# Surrogate-model predictions for materials that may not exist

YMg2Pt9 (space group #166) by ML-r²SCAN -> interband part of Im ε(ω) at a photon energy of 2 eV 22
RhAu8N2 (space group #12) by ML-r²SCAN -> interband part of Im ε(ω) at a photon energy of 2 eV 17
OsPt15B16 (space group #8) by ML-r²SCAN -> interband part of Im ε(ω) at a photon energy of 2 eV 18
La2Cu3Au (space group #166) by ML-r²SCAN -> interband part of Im ε(ω) at a photon energy of 2 eV 14
MoNi2ZnP3 (space group #129) by ML-r²SCAN+rVV10 -> interband part of Im ε(ω) at a photon energy of 2 eV 20
HfNi2SnGe (space group P4/nmm) by ML-r²SCAN -> interband part of Im ε(ω) at a photon energy of 2 eV 19
Si3SnOsPt3 (space group Pm-3m) by ML-r²SCAN -> interband part of Im ε(ω) at a photon energy of 2 eV 19
Nb12AgMo10Au (space group #166) by ML-r²SCAN -> interband part of Im ε(ω) at a photon energy of 2 eV 29
Sr2CaPt2 (space group Immm) by ML-r²SCAN -> interband part of Im ε(ω) at a photon energy of 2 eV 9
InSnS (space group I4/mmm) by ML-r²SCAN+rVV10 -> interband part of Im ε(ω) at a photon energy of 2 eV 17
Zr2Y2Al (space group P4/mbm) by ML-r²SCAN -> interband part of Im ε(ω) at a photon energy of 2 eV 20
La2GaGe3 (space group #25) by ML-r²SCAN -> interband part of Im ε(ω) at a photon energy of 2 eV 15
HfTiLi2Cu2W2 (space group P-4m2) by ML-r²SCAN -> interband part of Im ε(ω) at a photon energy of 2 eV 21
ZrTa2TiRh4 (space group P21/c) by ML-r²SCAN -> interband part of Im ε(ω) at a photon energy of 2 eV 24
YTiCrIn (space group #160) by ML-r²SCAN -> interband part of Im ε(ω) at a photon energy of 2 eV 19
Sc3Cu2Rh3 (space group #189) by ML-r²SCAN -> interband part of Im ε(ω) at a photon energy of 2 eV 19
CaNi4Ga8 (space group #139) by ML-r²SCAN -> interband part of Im ε(ω) at a photon energy of 2 eV 19
LaAuZnGa2 (space group #119) by ML-r²SCAN -> interband part of Im ε(ω) at a photon energy of 2 eV 18
Zr3NiIr2Zn2In (space group #38) by ML-r²SCAN -> interband part of Im ε(ω) at a photon energy of 2 eV 24
ScAuAl2 (space group #123) by ML-r²SCAN -> interband part of Im ε(ω) at a photon energy of 2 eV 18
YScB2IrPdAu4 (space group P4/mmm) by ML-r²SCAN -> interband part of Im ε(ω) at a photon energy of 2 eV 16
Ca2ZnSi3 (space group #69) by ML-r²SCAN -> interband part of Im ε(ω) at a photon energy of 2 eV 6.2
Ba2Mg5Zn3Ag2Au7 (space group #115) by ML-r²SCAN -> interband part of Im ε(ω) at a photon energy of 2 eV 13
Mg7Ga4Al (space group #164) by ML-r²SCAN -> interband part of Im ε(ω) at a photon energy of 2 eV 26
CaScNi2Au4 (space group #38) by ML-r²SCAN -> interband part of Im ε(ω) at a photon energy of 2 eV 19
Rh3Sb2Si2 (space group #143) by ML-r²SCAN -> interband part of Im ε(ω) at a photon energy of 2 eV 20
ordered Hf1.75Zr0.25S3 (space group #14) by ML-r²SCAN -> interband part of Im ε(ω) at a photon energy of 2 eV 5.4
ordered ErGa0.5Al1.5 (space group #166) by ML-r²SCAN -> interband part of Im ε(ω) at a photon energy of 2 eV 32
Zr4NiGa12 (space group #229) by ML-r²SCAN -> interband part of Im ε(ω) at a photon energy of 2 eV 25
La8Si11NiGe3Pt12 (space group #115) by ML-r²SCAN -> interband part of Im ε(ω) at a photon energy of 2 eV 13
Sc5MgRh4 (space group #123) by ML-r²SCAN -> interband part of Im ε(ω) at a photon energy of 2 eV 10
SrAuGe2 (space group #63) by ML-r²SCAN -> interband part of Im ε(ω) at a photon energy of 2 eV 12